These calculated values have been blurred a little, so none is exact

| Crystal | Space group | Case | Theory | Remark | Result |
|---|---|---|---|---|---|
| alpha-tin(II) oxide | P4/nmm | sodium–indium complex (Na_Sn–In_Sn) | approximate HSE06 hybrid DFT | - | association energy for (In_Sn–Na_Sn)⁰ formed from In_Sn⁻¹ + Na_Sn⁻¹ + 2 h⁺ (energy released on pairing) -0.05 eV |
| MgO | Fm-3m | C migration by the vacancy mechanism, rock-salt, on O's site, paired with a vacancy of O, charge -2 | approximate HSE06 hybrid DFT | - | Em (3D) 4.85 eV |
| alpha-aluminum(III) oxide | R3̄c | zinc–fluorine complex (Zn_Al–F_O) | approximate HSE06 hybrid DFT | - | association energy for (F_O–Zn_Al)⁺¹ formed from F_O⁺¹ + Zn_Al⁰ (energy released on pairing) 0.53 eV |
| zircon (ZrSiO₄) | - | nitrogen–nitrogen complex (N_O–N_O) | approximate HSE06 hybrid DFT | N_O–N_O(+4) may not be converged; the host may rearrange around N_O–N_O(+3); the host may rearrange around N_O–N_O(+4) | (+4/+3) defect level below the bottom of the conduction band 5.95 eV |
| InGaZnO₄ (indium gallium zinc oxide) | P2/m | vacancy–nitrogen complex (V_Ga–N_O), an ordered alloy | approximate HSE06 hybrid DFT | the host may rearrange around N_O–v_Ga(0) | (0/−3) defect level above the top of the valence band 2.87 eV |
| InP (indium monophosphide) | - | hydrogen–cadmium complex (Hᵢ–Cd_In) | approximate HSE06 hybrid DFT | - | association energy for (Cd_In–Hᵢ)⁰ formed from Cd_In⁻¹ + Hᵢ⁺¹ (energy released on pairing) 0.57 eV |
| monoclinic ZrO2 | P21/c | N on O's site next to interstitial H | approximate HSE06 hybrid DFT | - | association energy for (N_O–Hᵢ)⁺² formed from N_O⁺¹ + Hᵢ⁺¹ (energy released on pairing) 1.05 eV |
| HfSiO₄ (hafnium(IV) silicate) | I4₁/amd | hydrogen–nitrogen complex (Hᵢ–N_O) | approximate HSE06 hybrid DFT | N_O–H_i(-2) is lower with its parts further apart | (0/−2) defect level above the top of the valence band 6.78 eV |
| alpha-quartz silicon(IV) oxide | P3₂21 | lithium–magnesium complex (Liᵢ–Mg_Si) | approximate HSE06 hybrid DFT | - | (+1/0) defect level below the bottom of the conduction band 6.36 eV |
| diamond cubic Si | Fd-3m | B on Si's site next to Bi on Si's site | approximate HSE06 hybrid DFT | - | association energy for EF at the CBM (energy released on pairing) 0.59 eV |
| wurtzite GaN | P63mc | Mg on Ga's site next to Zn on Ga's site | approximate HSE06 hybrid DFT | - | association energy for EF at the VBM (energy released on pairing) 0.9 eV |
| m-hafnium(IV) oxide | - | sulfur–barium complex (S_O–Ba_Hf) | approximate HSE06 hybrid DFT | - | (+2/0) defect level below the bottom of the conduction band 3.75 eV |